Machine-learning estimates, not calculations

Pm-3m CsPbBr3(100) on R-3m CuCrO2(1-102) / surrogate r²SCAN+rVV10 / work per unit area to separate the interface into two free surfaces: 0.7 J/m2
P-62m TaN(11-20) on Pm-3m NbO(100) / surrogate r²SCAN+rVV10 / work per unit area to separate the interface into two free surfaces: 5.1 J/m2
TaMoN(001)/PtGe₂(110) interface / surrogate r²SCAN+rVV10 / work per unit area to separate the interface into two free surfaces: 1.4 J/m2
Pm-3m ScRh3(110) on Im-3m W(111) / surrogate r²SCAN+rVV10 / work per unit area to separate the interface into two free surfaces: 5.9 J/m2
P63/mmc Be(10-11) on P21212 Pd7Se4(110) / surrogate r²SCAN+rVV10 / work per unit area to separate the interface into two free surfaces: 3 J/m2
GaAs(110)/Ba₂ZnN₂(001) interface / surrogate r²SCAN+rVV10 / work per unit area to separate the interface into two free surfaces: 0.7 J/m2
Ti₅Te₄(110)/CuBSe₂(110) interface / surrogate r²SCAN+rVV10 (remark: this method failed a lab check: work of separation) / work per unit area to separate the interface into two free surfaces: 0.3 J/m2
ScSi(010)/Cr(100) interface / surrogate r²SCAN+rVV10 / work per unit area to separate the interface into two free surfaces: 2.3 J/m2